Rough figures, taken from calculations and perturbed at random

With approximate HSE06, we obtain for the Au_Si-Ga_Si complex in diamond cubic elemental silicon a binding energy for Au_Si× + Ga_Si′ → (Au_Si–Ga_Si)′ (energy released on pairing) of 0.36 eV. Calculations on the W_Hf-V_Hf complex in baddeleyite-type hafnium dioxide with approximate HSE06 (remark: the host may rearrange around W_Hf–v_Hf(+1); W_Hf–v_Hf can rearrange into a lower defect; the host may rearrange around v_Hf(-1)) yield a binding energy for W_Hf•• + V_Hf′ → (W_Hf–V_Hf)• (energy released on pairing) of 0.85 eV.